RbPdPO₄·H₂O [P2₁/c] by ML-DFT (r2SCAN) -> bulk modulus K 36.0 GPa
film of Cu(001) on ThO₂(110) by ML-r2SCAN+rVV10 (remark: this method failed a lab check) -> work of separation (WoS) 1.06 J/m2
Al2SnO5 [Pnnm], (110) surface, from the bulk band edges by ML-DFT (r2SCAN) -> E_vac − E_VBM 8.90 eV
Ba₇In₁₃ [P-3m1] by ML-DFT (r2SCAN) -> bulk modulus K 32.2 GPa
Ag₃AuSSe₇Tb₄ [P2₁], at T = 300 K by ML-DFT (r2SCAN) -> isotopically pure κph 0.59 W/mK
Be₂GaN₄P [Pc] by ML-r2SCAN, quasi-harmonic to first order -> direction-averaged linear expansion coefficient αL(300 K) computed with the r2SCAN functional 3.9 ppm/°C
F₆IrK₂Li(2 1 0) surface [Fm-3m] by ML-r2SCAN+rVV10 -> E_vac − E_VBM 4.31 eV
melt-quenched amorphous Si₀.₇₃La₀.₁Y₀.₀₉Al₀.₀₈O₁.₈₆₅ by an ML model of a learned potential -> mass per unit volume 2.91 g cm⁻³
Bi₂N₇P₃ [P-42₁m], P antisite on the Bi site (PBi) by ML-hybrid DFT (HSE06) (remark: further charges may be stable) -> acceptor ionization energy (-/0) 2.50 eV
Ge₅Ir₆V(0 0 1) surface [Immm] by ML-DFT (r2SCAN) -> hydrogen adsorption energy calculated with the r²SCAN functional -0.54 eV
BiDy₅Ru₂ [I4/mcm] by ML-DFT (PBEsol) -> bulk modulus K 71 GPa
melt-quenched amorphous Si₀.₈₁Ga₀.₁₄Sn₀.₀₅O₁.₉₃ by ML-r2SCAN+rVV10 (remark: a learned potential made the glass) -> formation energy relative to the pure elements -2.76 eV per atom